Calculated results with some random noise added

When a missing Te atom (V_Te) in zinc-blende ZnTe is calculated with approximate HSE06 (remark: v_Te can rearrange into a lower defect), the charge-state transition level (2+/0) referenced to the VBM is 1.43 eV. We ran approximate r2SCAN on migration of the Cu interstitial in rutile GeO2 (charge state +2, unpaired electrons: 1) and found that its migration barrier height along [0 0 1] is 0.11 eV. We ran approximate HSE06 on Cl on S's site next to interstitial H in 2H-MoS2 [P63/mmc] and found that its complex binding energy for Fermi level in the middle of the gap (isolated defects minus complex) is 0.26 eV. We ran approximate r2SCAN on vacancy-mediated Si diffusion on the Cd sublattice in zinc-blende CdTe (charge state 0) and found that its 3D migration energy barrier Em is 2.29 eV. When migration of the Ga interstitial in zinc-blende ZnS (charge state +1) is calculated with approximate r2SCAN, the 3D migration energy barrier Em is 0.94 eV. When Al on Zn's site next to a vacancy of Zn in wurtzite ZnO [P63mc] is calculated with approximate HSE06, the complex binding energy for Fermi level in the middle of the gap (isolated defects minus complex) is 1.03 eV. When the N-vacancy pair (N_O–V_Al) in theta-Al2O3 is calculated with approximate HSE06 (remark: N_O–v_Al(+2) can rearrange into a lower defect; N_O–v_Al can rearrange into a lower defect; the host may rearrange around v_Al(+1)), the complex binding energy for (N_O–V_Al)^{2+} from N_O^{+} + V_Al^{+} (isolated defects minus complex) is 5.09 eV. When S on O's site next to Sn on Si's site in α-quartz SiO2 [P3221] is calculated with approximate HSE06, the charge-state transition level (+/0) referenced to the VBM is 1.79 eV. We ran approximate HSE06 on the B-F pair (B_C–F_i) in 4H-SiC and found that its charge-state transition level (+/0) referenced to the VBM is 0.52 eV. We ran approximate HSE06 on the Zr-vacancy pair (Zr_Sc–V_O) in C-type Sc2O3 and found that its complex binding energy for (Zr_Sc–V_O)^{2-} from Zr_Sc^{-} + V_O^{-} (isolated defects minus complex) is 0.41 eV. When interstitial H next to interstitial H in HfZrO4 [Pc] (an ordered alloy) is calculated with approximate HSE06, the complex binding energy for (H_i–H_i)^{2-} from H_i^{-} + H_i^{-} (isolated defects minus complex) is 0.73 eV. When an oxygen divacancy (V_O–V_O) in rutile SnO2 [P42/mnm] is calculated with approximate HSE06 (remark: at or just beyond a band edge in HSE06), the charge-state transition level (2+/+) referenced to the VBM is 3.31 eV.